Surrogate-model predictions

[ML-predicted DFT-HSE06] monoclinic gallium(III) oxide, Ta_Ga–Cl_O complex (remark: shallow levels aren't counted): transition level above valence band (+2/+1) = 3.21 eV
[estimated DFT-HSE06] B3 aluminum arsenide, Zn_Al–Nb_Al complex: binding energy (positive if they attract) (Nb_Al(+1) + Zn_Al(-1) → Nb_Al–Zn_Al(0)) = 0.41 eV
[surrogate DFT-HSE06] bixbyite indium(III) oxide (Ia-3), Liᵢ–F_O complex: binding energy (positive if they attract) (F_O(+1) + Li_i(+1) → F_O–Li_i(+2)) = -0.35 eV
[estimated DFT-HSE06] polar orthorhombic hafnia (Pca2₁), Oᵢ–Ag_Hf complex: binding energy (positive if they attract) (Ag_Hf(-3) + O_i(-2) → Ag_Hf–O_i(-5)) = -0.21 eV
[surrogate DFT-HSE06] monoclinic ZrO2 (P21/c), Be on Zr's site next to a vacancy of Zr: binding energy (positive if they attract) (between neutral defects) = 1.47 eV
[ML-predicted DFT-r2SCAN] zinc-blende ZnTe (F-43m), migration of the tungsten interstitial, charge state +1: migration barrier = 1.06 eV
[surrogate DFT-HSE06] wurtzite AlN (P63mc), interstitial Fe next to interstitial vanadium (V, which isn't a vacancy) (remark: shallow levels aren't counted): transition level above valence band (+1/0) = 4.19 eV
[estimated DFT-HSE06] alpha-quartz silica, Oᵢ–N_O complex: binding energy (positive if they attract) (between neutral defects) = 2.02 eV
[estimated DFT-HSE06] sinoite (disilicon dinitride oxide), Mnᵢ–O_N complex: binding energy (positive if they attract) (O_N(+1) + Mn_i(0) → O_N–Mn_i(+1)) = 1.09 eV
[ML-DFT-HSE06] zincite (zinc oxide), Liᵢ–Al_Zn complex: binding energy (positive if they attract) (between neutral defects) = -0.59 eV
[surrogate DFT-HSE06] zinc-blende indium phosphide (F-43m), Crᵢ–P_In complex (remark: shallow levels aren't counted): transition level above valence band (+1/0) = 0.97 eV
[surrogate DFT-r2SCAN] hexagonal lanthana (P-3m1), migration of the vanadium interstitial, charge state 0: migration barrier = 1.24 eV
[ML-DFT-HSE06] rock-salt magnesium oxide, Hᵢ–Ge_Mg complex (remark: shallow levels aren't counted): transition level above valence band (+3/+1) = 3.27 eV
[ML-predicted DFT-HSE06] 3C-gallium phosphide, N_P–Al_Ga complex: binding energy (positive if they attract) (Al_Ga(0) + N_P(0) → Al_Ga–N_P(0)) = 0.25 eV
[ML-estimated DFT-HSE06] C (Fd-3m), interstitial C next to interstitial Co (remark: shallow levels aren't counted): transition level above valence band (+1/0) = 2.39 eV
[ML-DFT-HSE06] ordered Hf₀.₅Zr₀.₅O₂ (Pc), Ge_Hf–C_Zr complex, chemically ordered alloy: binding energy (positive if they attract) (between neutral defects) = 0.78 eV
[ML-DFT-HSE06] rutile (TiO2), complex formed by a substitutional Cl impurity at the O site and a substitutional K impurity at the Ti site: binding energy (positive if they attract) (Fermi level at the host's own trapped hole's level) = 0.66 eV
[surrogate DFT-HSE06] 4H-SiC (P63mc), interstitial Be next to interstitial Cr (remark: shallow levels aren't counted): transition level above valence band (+2/+1) = 1.49 eV
[estimated DFT-HSE06] 2H-molybdenum disulphide, Se_S–Li_Mo complex (remark: shallow levels aren't counted): transition level below conduction band (-1/-2) = 0.66 eV
[surrogate DFT-HSE06] tetragonal STO (I4/mcm), Sn_Sr–Ga_Ti complex: binding energy (positive if they attract) (between neutral defects) = 2.18 eV
[surrogate DFT-HSE06] 2H-tungsten diselenide (P6₃/mmc), Sr_W–Hf_W complex (remark: shallow levels aren't counted): transition level above valence band (+1/0) = 0.03 eV
[surrogate DFT-HSE06] cubic cerium dioxide, Fᵢ–V_O complex (remark: shallow levels aren't counted): transition level above valence band (0/-1) = 3.14 eV
[ML-estimated DFT-HSE06] CuAu-I ordered InGaAs2 (P-4m2), Be on Ga's site next to Fe on In's site, an ordered alloy: binding energy (positive if they attract) (between neutral defects) = 0.13 eV
[ML-predicted DFT-HSE06] zinc-blende Si₀.₅Ge₀.₅, vanadium at the silicon position paired with tin at the germanium position, chemically ordered alloy: binding energy (positive if they attract) (Sn_Ge(0) + vanadium_Si(0) → Sn_Ge–vanadium_Si(0)) = 0.22 eV
[ML-DFT-HSE06] wurtzite GaN (P63mc), Hf on Ga's site next to interstitial H: binding energy (positive if they attract) (between neutral defects) = 1.92 eV
[ML-estimated DFT-HSE06] diamond cubic Si (Fd-3m), Y on Si's site next to interstitial Cu (remark: shallow levels aren't counted): transition level above valence band (+1/0) = 0.28 eV
[ML-DFT-HSE06] 2H-tungsten disulfide (P6₃/mmc), Coᵢ–Ga_W complex (remark: shallow levels aren't counted): transition level above valence band (-1/-2) = 0.62 eV
[ML-predicted DFT-HSE06] ZrSiO4 (I41/amd), B on Zr's site next to Ga on Si's site (remark: shallow levels aren't counted): transition level above valence band (+1/0) = 0.44 eV
[ML-estimated DFT-r2SCAN] corundum aluminum oxide (R-3c), migration of the chromium interstitial, charge state 0: migration barrier = 2.92 eV
[ML-predicted DFT-HSE06] zinc-blende ZnSe (F-43m), migration of the chromium interstitial, charge state 0: migration barrier = 0.76 eV
[surrogate DFT-r2SCAN] Si3N4 (P63/m), C migration by the vacancy mechanism, β-phase, on N's site, paired with a vacancy of N, charge +2: migration barrier = 3.96 eV
[ML-predicted DFT-HSE06] zinc-blende GaAs (F-43m), Cd on Ga's site next to P on Ga's site: binding energy (positive if they attract) (Cd_Ga(-1) + P_Ga(0) → Cd_Ga–P_Ga(-1)) = 0.19 eV